* KLi₂BiO₃(010) (Pnma), from the bulk band edges: ML-HSE06 IP 5.14 eV
* cobalt pyroarsenate(010) (P2₁/c): ML-r2SCAN+U+rVV10 IP 7.03 eV
* Cmcm Ca3VN3(010) on R-3m LiRhO2(10-14): ML-r2SCAN+rVV10 (remark: this method failed a lab check) W_sep 1.83 J/m²
* PuI₂Cl(001) (Immm): ML-r2SCAN+rVV10 IP 5.90 eV
* glassy Te-Sb-As-Si (21 at.% Sb, 13 at.% As and 4 at.% Si, balance Te): ML-r2SCAN+D3 (remark: a learned potential made the glass) estimated electronic band gap ignoring tail states 0.98 eV
* KLaO₂(10-14) grown on rhombohedral BaTiO₃(11-20): ML-r2SCAN+rVV10 (remark: this method failed a lab check) W_sep 0.69 J/m²
* Ir₂InGa₂ (P4/mbm): ML-r2SCAN ΔH_f -0.33 eV/atom
* interface of K₀.₅Ag₀.₅TaO₃ with BaTiO₃ on a (001) YLuO₃ substrate: an ML model of a dielectric-dependent hybrid with spin–orbit coupling (remark: this method failed a lab check) valence band step from BaTiO₃ to K₀.₅Ag₀.₅TaO₃ -0.10 eV
* BaTmCoO₄ (Pnma): ML-r2SCAN+U electron effective mass 3.2 m₀
* amorphous As41Si14Te45: ML-r2SCAN+D3 (remark: a learned potential made the glass) estimated electronic band gap ignoring tail states 1.18 eV
* FrRb3Y4F16 (P2/m): ML-r2SCAN ΔH_f -3.91 eV/atom
* NaInS₂(10-14) contacted by TaC(100), coincidence cell 2: ML-r2SCAN+rVV10 with HSE06 band edges (remark: this method failed a lab check) Schottky barrier to the conduction band 0.37 eV
* Mg₂NF(001)/Ba₃In₂O₆(001) heterostructure: ML-r2SCAN+rVV10 with HSE06 band edges valence band step from Ba₃In₂O₆ to Mg₂NF 1.02 eV
* ZrO₂ in contact with Ge₇Sn: ML-r2SCAN with hybrid band edges (remark: a learned potential made the glass; this method failed a lab check) conduction-edge offset (ZrO₂ relative to Ge₇Sn) 2.48 eV
* K₁₀Si₃SnSe₃O₁₀ (P2₁): ML-r2SCAN direction-averaged coefficient of linear thermal expansion (CLTE) at 300 K 22.6 ppm/°C
* a-Co-Ni-Hf (21 at.% Ni and 10 at.% Hf, balance Co): ML-r2SCAN (remark: a learned potential made the glass) formation energy 0.00 eV/atom
* TiO₂(110) (P4₂/mnm) grown on CsBr(110): ML-r2SCAN+rVV10 (remark: this method failed a lab check) W_sep 0.41 J/m²
* Nb₅Al₆(123) (Immm): ML-r2SCAN adsorption energy of NH₃ calculated with the r²SCAN functional -1.18 eV
* glassy tantalum tin oxide (Ta₀.₇₅Sn₀.₂₅O₂.₃₇₅): ML-r2SCAN (remark: a learned potential made the glass) ε_s 17.2
* interface of Al₀.₃₇₅Ga₀.₆₂₅As₀.₄₃₇₅P₀.₅₆₂₅ with AlAs₀.₀₆₂₅P₀.₉₃₇₅ on a (001) In₀.₀₆₂₅Ga₀.₉₃₇₅P substrate: ML-HSE06 with spin–orbit coupling (remark: this method failed a lab check) conduction band step from Al₀.₃₇₅Ga₀.₆₂₅As₀.₄₃₇₅P₀.₅₆₂₅ to AlAs₀.₀₆₂₅P₀.₉₃₇₅ -0.42 eV
* interface of BaSn₀.₅Ti₀.₅O₃ with BaSnO₃ on a (001) SrSnO₃ substrate: an ML model of a dielectric-dependent hybrid with spin–orbit coupling (remark: this method failed a lab check) valence band step from BaSnO₃ to BaSn₀.₅Ti₀.₅O₃ 0.36 eV
* Zr₉In₉CN (P6₃22): ML-r2SCAN incompressibility 103 GPa
* CoBRu₇W₂ (Pm): ML-r2SCAN shear modulus of elasticity 160 GPa
* Sc₂BeCd₃As₂Se₁₀(101) (C2/m), from the bulk band edges: ML-HSE06 IP 5.70 eV
* ML PtS₂ supported on As(01-12): ML-r2SCAN+rVV10 with HSE06 band edges (remark: this method failed a lab check) Schottky barrier to the conduction band 0.59 eV
* C₁₈H₃₀O₂ (P-1): ML-r2SCAN shear modulus of elasticity 5.5 GPa
* K₂SnTe₄(111) (P-4n2): ML-r2SCAN+rVV10 surface energy 0.31 J/m²
* Ac₂AgPO₂ (P6₃/mmc): ML-r2SCAN shear modulus of elasticity 45.2 GPa
* PtSn(10-10) (P6₃/mmc): ML-PBEsol surface energy 1.10 J/m²
* Mo₅Ge₃C(0001) (P6₃/mcm): ML-r2SCAN surface energy 1.82 J/m²
* Ca₃(SO₄)₃·2H₂O (C2): ML-r2SCAN m_h* 17.0 m₀
* Zr₂Tc₂C₃(101) (C2/m): ML-PBEsol vacuum work function 3.94 eV